Output of a DFT surrogate for real and hypothetical materials (not simulated directly):

CdBeSe2 (#26)
functional: ML-HSE
clamped-ion dielectric permittivity ε(∞): 5.87

Hf(H2PO4)(PO4) (P21/c)
functional: ML-r2SCAN+rVV10
remark: without LO-TO splitting
top zone-centre optical mode: 3524 cm⁻¹